Estimated by a model fitted to DFT

ML-estimated HSE06 hybrid DFT gives a complex of Na in an interstitial position and H in an interstitial position in silicon (Si) a binding energy (positive if they attract) (between neutral defects) of 1.5 eV. ML-estimated HSE06 hybrid DFT gives a complex of O in an interstitial position and Si-site Sc in 4H-silicon carbide a binding energy (positive if they attract) (Fermi level at the conduction band's bottom) of -0.15 eV. estimated HSE06 hybrid DFT predicts that a complex of Si-site Zr and Si-site Cd in alpha-quartz silica (remark: shallow levels aren't counted) has a transition level below conduction band (+1/0) of 7.5 eV. ML-r2SCAN meta-GGA gives Ptᵢ migration in zirconia (ZrO₂) (space group P4₂/nmc) (tetragonal, charge state +4) a migration barrier of 2.58 eV. estimated HSE06 hybrid DFT predicts that a complex of F in an interstitial position and Ga-site W in gallium antimonide (GaSb) has a binding energy (positive if they attract) (Fermi level at mid-gap) of 0.47 eV. surrogate HSE06 hybrid DFT gives a complex of In-site Zn and In-site K in bixbyite indium oxide (space group Ia3̄) (remark: shallow levels aren't counted) a transition level above valence band (0/-1) of 1.06 eV. estimated HSE06 hybrid DFT gives B migration by the interstitial mechanism in GeO2 (space group P3121) (α-quartz, charge +1) a migration barrier of 1.79 eV. estimated HSE06 hybrid DFT gives Sr migration by the vacancy mechanism in Ga2O3 (space group C2/m) (β-phase, on Ga's site, paired with a vacancy of Ga, charge -4) a migration barrier of 2.37 eV. ML-predicted HSE06 hybrid DFT predicts that a complex of O-site S and Be-site Cd in bromellite (beryllium oxide) has a binding energy (positive if they attract) (between neutral defects) of 0.42 eV. estimated r2SCAN meta-GGA gives Taᵢ migration in gallium arsenide (GaAs) (charge state +1) a migration barrier of 1.58 eV. ML-HSE06 hybrid DFT gives Cd on Hf's site next to La on Zr's site in HfZrO4 (space group Pc) (an ordered alloy) (remark: shallow levels aren't counted) a transition level above valence band (+2/+1) of 0.28 eV. ML-estimated HSE06 hybrid DFT gives As on Ti's site next to Si on Sr's site in tetragonal SrTiO3 (space group I4/mcm) a binding energy (positive if they attract) (As_Ti(-1) + Si_Sr(+2) → As_Ti–Si_Sr(+1)) of 0.48 eV. ML-estimated HSE06 hybrid DFT predicts that a complex of vanadium in an interstitial position and Ni in an interstitial position in tetragonal rutile tin dioxide (remark: shallow levels aren't counted) has a transition level below conduction band (+2/+1) of 0.64 eV. estimated HSE06 hybrid DFT gives a complex of W-site Zn and W-site La in 2H-tungsten diselenide a binding energy (positive if they attract) (La_W(0) + Zn_W(0) → La_W–Zn_W(0)) of 1.34 eV. estimated HSE06 hybrid DFT predicts that a complex of vanadium in an interstitial position and Ga-site Y in gallium nitride (GaN) (remark: shallow levels aren't counted) has a transition level above valence band (+1/0) of 2.86 eV. surrogate HSE06 hybrid DFT gives a complex of Si-site Sr and Zr-site La in zircon-type ZrSiO₄ a binding energy (positive if they attract) (La_Zr(0) + Sr_Si(+2) → La_Zr–Sr_Si(+2)) of 0.45 eV. surrogate HSE06 hybrid DFT predicts that a complex of Cu in an interstitial position and Zn-site Be in zinc selenide (ZnSe) has a binding energy (positive if they attract) (Fermi level at the valence band's top) of 0.23 eV. ML-predicted HSE06 hybrid DFT gives Li on Hf's site next to N on O's site in HfO2 (space group Pca21) (remark: shallow levels aren't counted) a transition level above valence band (+4/+2) of 1.36 eV. estimated r2SCAN meta-GGA gives La migration by the interstitial mechanism in SnO (space group P4/nmm) (tetragonal, charge +3) a migration barrier of 1.12 eV. ML-estimated HSE06 hybrid DFT predicts that a complex of O-site S and Al-site Li in alpha-alumina has a binding energy (positive if they attract) (Li_Al(0) + S_O(+2) → Li_Al–S_O(+2)) of 4.31 eV. ML-predicted HSE06 hybrid DFT predicts that S on P's site next to interstitial Ni in zinc-blende GaP (space group F-43m) has a binding energy (positive if they attract) (Fermi level at the conduction band's bottom) of 0.07 eV. estimated HSE06 hybrid DFT gives a complex of Mn in an interstitial position and S-site Cl in 2H-tungsten disulfide (space group P6₃/mmc) a binding energy (positive if they attract) (Fermi level at the valence band's top) of -0.92 eV. surrogate r2SCAN meta-GGA gives Bᵢ migration in niobium (Nb) a migration barrier of 0.91 eV. estimated HSE06 hybrid DFT predicts that Mo on La's site next to W on La's site in hexagonal La2O3 (space group P-3m1) (remark: shallow levels aren't counted) has a transition level below conduction band (+6/+5) of 3.39 eV. ML-estimated HSE06 hybrid DFT predicts that Sc on Zn's site next to Si on Zn's site in ZnTe (space group F-43m) (remark: shallow levels aren't counted) has a transition level above valence band (+3/+1) of 0.88 eV. surrogate r2SCAN meta-GGA predicts that Wᵢ migration in indium phosphide (InP) (charge state +4) has a migration barrier of 1.9 eV. ML-estimated HSE06 hybrid DFT gives a complex of O-site Cl and Sc-site Ca in cubic scandium oxide (remark: shallow levels aren't counted) a transition level above valence band (-1/-2) of 5.67 eV. ML-r2SCAN meta-GGA gives Cuᵢ migration in zinc oxide (ZnO) (charge state +2) a migration barrier of 0.53 eV. surrogate HSE06 hybrid DFT predicts that a complex of B-site La and As-site F in cubic boron arsenide (space group F4̄3m) (remark: shallow levels aren't counted) has a transition level above valence band (+2/+1) of 0.27 eV. ML-estimated HSE06 hybrid DFT gives a complex of F-site Cl and F-site Br in alpha-calcium fluoride a binding energy (positive if they attract) (Br_F(+1) + Cl_F(+1) → Br_F–Cl_F(+2)) of 1.35 eV. ML-estimated HSE06 hybrid DFT gives Sb on Al's site next to Zr on Al's site in wurtzite AlN (space group P63mc) a binding energy (positive if they attract) (Fermi level at the valence band's top) of -1.01 eV. surrogate HSE06 hybrid DFT predicts that a complex of Si-site Ga and Si-site As in β-silicon nitride has a binding energy (positive if they attract) (As_Si(-3) + Ga_Si(-1) → As_Si–Ga_Si(-4)) of -1.42 eV.